formula & symmetry & system & functional & remark & result \\
\hline
MgNi$_4$O$_8$ & R-3m & - & ML-r²SCAN+U & - & mean electron mass 1.5 electron masses \\
Cd$_9$F$_{24}$Lu$_2$Sr$_4$ & P-1 & - & ML-r²SCAN+D4 & - & shear modulus 22 GPa \\
Cu(001) bonded to Pt$_2$Si(100) & - & - & ML-r²SCAN+rVV10 & this method failed a lab check & work of separation 3.2 J/m² \\
NiZr on amorphous HfSiO4 & - & - & ML-r2SCAN & a learned potential made the glass; this method failed a lab check & effective work function 3.9 eV \\
CaN$_2$O$_2$Sc$_3$ & Cmmm & - & ML-r2SCAN & - & shear modulus 139 GPa \\
Hf$_{18}$Sr$_{11.7}$W$_{5.7}$O$_{64.7}$ glass & - & - & ML-r²SCAN+rVV10 & a learned potential made the glass & Young's modulus 81 GPa \\
GeMnO$_6$Te & P312 & - & ML-r²SCAN+U and HSE06 & - & static permittivity 11 \\
KMg$_6$N$_{16}$RbSc$_8$ & P2/m & - & ML-r2SCAN & - & energy of formation -1.3 eV per atom \\
MgO$_{48}$Sb$_{15}$V$_{16}$ & P1 & - & ML-r²SCAN+U & - & estimated band gap 0.4 eV \\
BeCu$_2$S$_4$Si & P-42m & - & ML-HSE06 & - & estimated band gap 2.2 eV \\
(110)-oriented C$_{14}$H$_{19}$BrO$_4$ surface & P2$_1$ & from the bulk band edges & ML-r2SCAN & - & ionization potential 5.9 eV \\
Al$_{15.5}$Si$_{13.1}$Hf$_{12.3}$O$_{29.6}$N$_{29.6}$ glass & - & - & ML-r²SCAN+rVV10 & a learned potential made the glass & formation energy -2.3 eV/atom \\
6H-SiC(000-1)/V$_3$Pd interface & - & - & ML-r²SCAN with HSE06 band edges & this method failed a lab check & electron barrier 1.0 eV \\
(001)-oriented LiO$_6$Rh$_3$ surface & C2/m & - & ML-r2SCAN & - & surface energy 0.3 J/m² \\
a-SiO$_2$/(Be,B)O$_x$/a-HfO$_2$ (Be:B = 75:25 in the interlayer) & - & - & ML-r2SCAN & a learned potential made the glass; this method failed a lab check; the HfO2 is largely crystalline & threshold shift 0.08 V \\
germanium-arsenic-selenium-sulfur glass (44 at.% Ge, 17 at.% As, 25 at.% Se and 14 at.% S) & - & - & ML-r²SCAN+rVV10 & a learned potential made the glass & Young's modulus 35 GPa \\